Estimates for ideal, clean interfaces

formula, method, ideal work of separation (W_sep) [J m-2]
trigonal Ni2In3(10-10)/β′-NbRu(101) junction, estimated r2SCAN+rVV10, 3.5
R-3m CaCN2(11-20) on Cmc21 Ag2GeS3(100), estimated r2SCAN+rVV10, 0.5
P63/mmc VP(10-10) on Pm-3m ScPt(110), estimated r2SCAN+rVV10, 2.31
α-CdP2(010)/4H SiC(11-20) junction, estimated r2SCAN+rVV10, 1.32